Estimates, from a fitted model

ML-estimated lattice constant a [Å]:
P4_2/mnm AuPr2Cr14: 7.59
Pm-3m ScP3: 5.256
P4/nmm SrMgAsF: 4.250
I4/mmm K0.82Sr0.18Fe2As2: 3.910
P-3m1 Fe2SeO2: 4.287
F-43m Gd4MgPt: 12.97
F-43m Co2.09MnGe0.91: 5.782
F-43m CuCdY4: 11.38
R3c Fe2H6Se3O12: 8.63
Im-3m Nb0.4Hf0.6: 3.595
P6_3/mmc Mg0.88Li0.12: 5.833
Fd-3m Mo6Ni6B: 10.10
P63/m Ca3CeMn3As3O15: 9.29
P63/mcm Zr5Cd3: 7.30
I-4 Fe1.77Ni0.96Co0.162Ru0.108P: 9.41
F-43m AuPtMgLi: 6.115
P4/mmm KSr(FeAs)4: 3.856
P6_3/mmc PrGe3Mo: 6.99
I4/mmm EuFe2As1.4P0.6: 3.949
Pm-3n V2.1Ni0.9Rh: 3.987
I-4m2 LaPd4: 4.612
I4/mcm RuEu3N4: 6.280
Pm-3m AlCCe3: 5.152
P-3c1 Al3Li9P8O29: 9.43